Output of a DFT surrogate for real and hypothetical materials:

| crystal | symmetry | system | functional | remark | result |
|---|---|---|---|---|---|
| face-centered cubic Pt (100) deposited on monoclinic SrBi2O4 (100) | - | - | ML-r²SCAN+rVV10 | this method failed a lab check | ideal work of separation (W_sep) 1.11 J/m² |
| Cr2MnNi9(111) surface | P4/mmm | - | ML-RPBE | - | sulfur adsorption energy calculated with the RPBE functional -2.11 eV |
| BaAlH4I | C2/m | - | ML-DFT-r2SCAN | - | me* 0.69 m0 |
| LaKPF | P4/nmm | - | ML-DFT-r2SCAN | - | effective mass of holes 1.22 m0 |
| Mg6Mn2O5F3 | P2_1 | - | ML-r²SCAN+U | - | incompressibility 124 GPa |
| NaCu2P2 | P-3m1 | - | ML-DFT-r2SCAN | - | free-carrier plasma frequency 4.87 eV |
| In4As3P | Pmm2 | O on As's site | ML-DFT-HSE06 | further charges may be stable | (1+/0) level relative to the valence band maximum 0.64 eV |
| HgZr4N3 | R-3m | - | ML-DFT-r2SCAN | - | estimated bandgap 0.00 eV |
| Cs2Ni3S4 | P6_3/mmc | N dopant on a S site | ML-r²SCAN+rVV10 with HSE06 band edges | further charges may be stable | (0/1−) level relative to the valence band maximum 1.54 eV |
| WMo(021) surface | Cmmm | - | ML-DFT-r2SCAN | - | work function 4.09 eV |
| orthorhombic LaLuO3 (100)/orthorhombic MgTi2O5 (001) | - | - | ML-r²SCAN+rVV10 with HSE06 band edges | - | barrier height for holes going from LaLuO3 to MgTi2O5 0.53 eV |
| CrN2 | I4/m | - | ML-r²SCAN+U | without LO-TO splitting | highest-frequency Γ mode without LO–TO splitting 1494 cm^-1 |
| Mo2Ga3Al4 | C2/m | - | ML-DFT-r2SCAN | - | estimated bandgap 0.00 eV |
| GeSe monolayer supported on Pt (100) | - | - | ML-r²SCAN+rVV10 | - | unrelaxed separation energy per unit area 3.01 J/m² |
| Y2Rh2Al3(010) surface | C2/m | - | ML-DFT-r2SCAN | - | work function 3.85 eV |
| La6Sc6H3N13 | P-1 | - | ML-DFT-r2SCAN | - | clamped-ion permittivity ε∞ computed with the r2SCAN functional 8.1 |